Surrogate-model predictions

compound & space group & case & functional & remark & result \\
\hline
A-La$_{2}$O$_{3}$ & - & Te–B defect pair (TeO–BLa) & ML-predicted hybrid DFT (HSE06) & shallow levels aren't counted & (2−/3−) triple acceptor level above the valence band 5.17 eV \\
alpha-quartz GeO$_{2}$ & - & O–Be defect pair (O$_{i}$–Be$_{i}$) & estimated hybrid DFT (HSE06) & - & binding energy of the complex (Be$_{i}^{2+}$ + O$_{i}^{2-}$ ⇌ (Be$_{i}$-O$_{i}$)$^{0}$, positive means attraction) 4.06 eV \\
C & Fd-3m & Be migration by the interstitial mechanism, diamond-cubic, charge 0 & ML-hybrid DFT (HSE06) & - & migration barrier 1.34 eV \\
InGaZnO4 & P2/m & Ca on Ga's site next to a vacancy of In, an ordered alloy & estimated hybrid DFT (HSE06) & - & binding energy of the complex (Ca$_{Ga}^{-}$ + V$_{In}^{3-}$ ⇌ (Ca$_{Ga}$-V$_{In}$)$^{4-}$, positive means attraction) -0.76 eV \\
4H-SiC & - & B–Ag defect pair (BSi–AgC) & ML-estimated hybrid DFT (HSE06) & - & binding energy of the complex (Ag$_{C}^{2-}$ + B$_{Si}^{-}$ ⇌ (Ag$_{C}$-B$_{Si}$)$^{3-}$, positive means attraction) 0.27 eV \\
zinc-blende Si$_{0.5}$Ge$_{0.5}$ & F$\bar{4}$3m, #216 & F–C defect pair (F$_{i}$–C$_{i}$), an ordered alloy & surrogate hybrid DFT (HSE06) & - & binding energy of the complex (neutral defects, positive means attraction) 1.39 eV \\
monoclinic Ga$_{2}$O$_{3}$ & - & Ta–Si defect pair (TaGa–SiGa) & ML-estimated hybrid DFT (HSE06) & shallow levels aren't counted & (3+/2+) triple donor level above the valence band 3.09 eV \\
baddeleyite (ZrO$_{2}$) & - & vacancy–C defect pair (VZr–CZr) & ML-predicted hybrid DFT (HSE06) & - & binding energy of the complex (C$_{Zr}^{2-}$ + V$_{Zr}^{4-}$ ⇌ (C$_{Zr}$-V$_{Zr}$)$^{6-}$, positive means attraction) -0.19 eV \\
zinc-blende GaAs & - & Y–Se defect pair (YGa–SeAs) & estimated hybrid DFT (HSE06) & - & binding energy of the complex (n-type limit, E$_{F}$ = E$_{c}$, positive means attraction) 0.21 eV \\
HfO$_{2}$ & Pca2$_{1}$, #29 & W–Fe defect pair (WHf–FeHf) & ML-estimated hybrid DFT (HSE06) & - & binding energy of the complex (Fe$_{Hf}^{-}$ + W$_{Hf}^{+}$ ⇌ (Fe$_{Hf}$-W$_{Hf}$)$^{0}$, positive means attraction) 0.5 eV \\
YF3 & Pnma & Cu migration by the interstitial mechanism, orthorhombic, charge +1 & ML-predicted DFT (r2SCAN) & - & migration barrier 1.08 eV \\
wurtzite GaN & P63mc & In on Ga's site next to interstitial Cl & ML-hybrid DFT (HSE06) & - & binding energy of the complex (In$_{Ga}^{0}$ + Cl$_{i}^{-}$ ⇌ (In$_{Ga}$-Cl$_{i}$)$^{-}$, positive means attraction) 0.23 eV \\
sapphire (Al$_{2}$O$_{3}$) & - & O–vacancy defect pair (O$_{i}$–V$_{Al}$) & estimated hybrid DFT (HSE06) & shallow levels aren't counted & (−/2−) double acceptor level below the conduction band 5.7 eV \\
anatase TiO2 & I41/amd & B on Ti's site next to In on Ti's site & estimated hybrid DFT (HSE06) & shallow levels aren't counted & (+/0) donor level above the valence band 0.72 eV \\
2H-MoS$_{2}$ & - & Zn–Si defect pair (ZnMo–SiS) & ML-hybrid DFT (HSE06) & - & binding energy of the complex (Si$_{S}^{0}$ + Zn$_{Mo}^{0}$ + h⁺ ⇌ (Si$_{S}$-Zn$_{Mo}$)$^{+}$, positive means attraction) 1.82 eV \\
wurtzite ZnO & P6$_{3}$mc, #186 & Co–Li defect pair (Co$_{i}$–Li$_{Zn}$) & ML-estimated hybrid DFT (HSE06) & - & binding energy of the complex (Li$_{Zn}^{-}$ + Co$_{i}^{3+}$ ⇌ (Li$_{Zn}$-Co$_{i}$)$^{2+}$, positive means attraction) 2.36 eV \\
diamond-cubic Ge & - & Cr–As defect pair (Cr$_{i}$–As$_{Ge}$) & ML-estimated hybrid DFT (HSE06) & shallow levels aren't counted & (2+/+) double donor level above the valence band 0.3 eV \\
diamond cubic Si & - & Co–N defect pair (Co$_{i}$–N$_{Si}$) & surrogate hybrid DFT (HSE06) & - & binding energy of the complex (neutral defects, positive means attraction) 1.74 eV \\
zinc-blende ZnSe & - & In$_{i}$ diffusion, q = +1 & ML-hybrid DFT (HSE06) & - & migration barrier 0.92 eV \\
beta-Si$_{3}$N$_{4}$ & - & Sn–Si defect pair (SnSi–SiN) & ML-predicted hybrid DFT (HSE06) & - & binding energy of the complex (Si$_{N}^{+}$ + Sn$_{Si}^{0}$ ⇌ (Si$_{N}$-Sn$_{Si}$)$^{+}$, positive means attraction) 0.69 eV \\
bixbyite Sc$_{2}$O$_{3}$ & - & diffusion of O-site F via O vacancies, q = +3 & ML-hybrid DFT (HSE06) & - & migration barrier 1.04 eV \\
zinc-blende CdTe & - & diffusion of Te-site Se via Te vacancies, q = +2 & ML-hybrid DFT (HSE06) & - & migration barrier 1.2 eV \\
zinc-blende AlAs & - & diffusion of Al-site Zr via Al vacancies, q = -2 & estimated DFT (r2SCAN) & - & migration barrier 1.98 eV \\